Compound & Space group & Case & Method & Remark & Result \\
\hline
Y6Ir2AuSe3 & C2/m & - & ML-r²SCAN+rVV10 & - & reflectivity at the bottom of the spectral dip 25.8 % \\
Al$_{2}$Mo$_{3}$N$_{6}$ & No. 63 & - & ML-r2SCAN & - & atomic volume 9.66 Å3/atom \\
PbAlIO$_{6}$ & No. 149 & - & ML-r2SCAN & - & predicted E$_{g}$^dir (with SOC) 2.57 eV \\
triclinic EuSr$_{8}$Ba$_{15}$As$_{16}$ & #1 & - & ML-r2SCAN & - & predicted derivative of the smallest direct gap with respect to ln V 0.49 eV \\
W$_{6}$O$_{10}$Br$_{4}$FeN$_{2}$ & No. 11 & - & ML-r²SCAN+rVV10 & - & energy offset ΔE to the next same-spin valence band 0.017 eV \\
Ba$_{3}$TlSe$_{4}$Br & No. 140 & - & ML-r²SCAN+rVV10 & - & phonon free energy at 200 K -25.8 meV per atom \\
KAgSBr6 & P312 & - & ML-r²SCAN+rVV10 shifted to the HSE06 gap & - & photon energy hν at the 10 per micron onset of direct absorption 2.58 eV \\
Tb$_{2}$SeS & No. 160 & - & ML-r²SCAN+rVV10 & - & position of the reflectivity dip 396 nm \\
AgOsO$_{3}$ & No. 47 & - & ML-r2SCAN & - & largest magnetic moment from the spin density integrated over an atomic sphere 0.76 μ_B \\
Ba$_{3}$Ca$_{6}$Zn$_{4}$As$_{7}$Pt$_{2}$ & No. 63 & - & ML-r2SCAN & - & −ε$_{1}$/ε$_{2}$ at 633 nm 0.01 \\
aluminium nitride (AlN) & No. 216 & interstitial N & ML-HSE06 & further charges may be stable & (0/-1) thermodynamic transition level below the conduction band edge 1.46 eV \\
Ca$_{2}$Sc$_{2}$P$_{2}$C & No. 139 & - & ML-r2SCAN & - & v$_{t}$ 4.49 km s⁻¹ \\
Ag$_{30}$H$_{28}$Cl$_{2}$N$_{4}$O$_{2}$Pt & No. 2 & - & ML-r²SCAN+rVV10 & - & predicted band gap in the presence of spin-orbit coupling 0.51 eV \\
SrLiSc$_{14}$P$_{17}$ & No. 10 & - & ML-r2SCAN & - & mass per unit volume 3.23 g/cm3 \\
BaMg$_{2}$P$_{2}$(0001) [P-3m1]/GaAs(100) [F-43m] heterojunction, lattice match 4 & - & - & ML-r²SCAN+rVV10 with HSE06 band edges & - & band offset CBM(BaMg$_{2}$P$_{2}$) − CBM(GaAs) -0.44 eV \\
Na4BaBr6 & Cmcm & - & ML-r²SCAN+rVV10 shifted to the HSE06 gap & - & V-number 35.6 \\